Estimates, from a fitted model

For each compound: ML-estimated Debye temperature [K]; ML-estimated formation enthalpy [eV/atom]
Ca5Lu4 is 180 -0.02
Sr2V2Ga3O2 is 330 -1.4
KBeBi is 220 -0.22
hexagonal LiGaSn (P-62m, hexagonal) is 290 -0.26
LuFe6Si6 is 590 -0.46
Zr2RhIn8 is 230 -0.42
Nb0.27Mo0.73 is 420 -0.10
Sr2InPd is 170 -0.57
tetragonal DyOs1.2C0.8Si2 (I4/mmm, tetragonal) is 340 -0.59
Ga3IrGe is 270 -0.37
SiTePbSe is 150 -0.34
Si7Ni8Se (P-1) is 440 -0.46
ScAu3 is 220 -0.63
SnCo1.6Fe0.4 is 320 -0.07
SrSeGe is 250 -1.3
LiNi2Ge is 350 -0.40